Formula & Method & Remark & Mass density (ρ) [g/cm3] \\
\hline
a-In10Se17S73 & ML-r2SCAN+rVV10 & a learned potential made the glass & 2.92 \\
a-Si24Te53S23 & ML-r2SCAN+rVV10 & a learned potential made the glass & 4.00 \\
a-Si37P32Se31 & ML-r2SCAN+rVV10 & a learned potential made the glass & 3.04 \\
amorphous Ge59Al34Hf7 oxide & ML-r2SCAN+rVV10 & a learned potential made the glass & 4.21 \\
amorphous 84.3ZnO·8.1Ga2O3·7.6SiO2 & ML-r2SCAN+rVV10 & a learned potential made the glass & 5.18 \\
amorphous 80.2GeO2·14.4Ta2O5·5.4La2O3 & ML-r2SCAN+rVV10 & a learned potential made the glass & 5.11 \\
Fe82Co4B14 amorphous alloy & ML-r2SCAN & a learned potential made the glass & 7.49 \\
amorphous Ge39Te45Se16 & ML-r2SCAN+rVV10 & a learned potential made the glass & 5.18 \\
amorphous 40.7Al2O3·28.8B2O3·30.5SiO2 & ML-r2SCAN+rVV10 & a learned potential made the glass & 2.50 \\
Co46Zr20Fe18B16 amorphous alloy & ML-r2SCAN & a learned potential made the glass & 7.68 \\
a-Ta22Si21Sb33Te24 & ML-r2SCAN+rVV10 & a learned potential made the glass & 7.09 \\
amorphous Ge32Al41S18Se9 & ML-r2SCAN+rVV10 & a learned potential made the glass & 3.72 \\
amorphous Ga69Zn22Ge6Nb3 oxide & ML-r2SCAN+rVV10 & a learned potential made the glass & 5.20 \\
amorphous 80ZrO2·20ZnO & ML-r2SCAN+rVV10 & a learned potential made the glass & 5.55 \\
a-Zr8Si12P3C77 & ML-r2SCAN & a learned potential made the glass & 4.59 \\
amorphous Ge7Te67Se26 & ML-r2SCAN+rVV10 & a learned potential made the glass & 5.32 \\
amorphous Zr80Al15B5 oxide & ML-r2SCAN+rVV10 & a learned potential made the glass & 5.12 \\
a-As45Te10Se45 & ML-r2SCAN+rVV10 & a learned potential made the glass & 4.62 \\
amorphous W56Ga35Zn9 & ML-r2SCAN & a learned potential made the glass & 14.07 \\
amorphous 67.9ZnO·23.5Lu2O3·8.6WO3 & ML-r2SCAN+rVV10 & a learned potential made the glass & 7.48 \\
amorphous Al62Y19Si11Zr8 oxide & ML-r2SCAN+rVV10 & a learned potential made the glass & 3.72 \\
amorphous As14La56S30 & ML-r2SCAN+rVV10 & a learned potential made the glass & 5.87 \\
Co87Fe8Cu3B2 amorphous alloy & ML-r2SCAN & a learned potential made the glass & 8.74 \\
amorphous Ni59Fe24B17 & ML-r2SCAN & a learned potential made the glass & 8.17 \\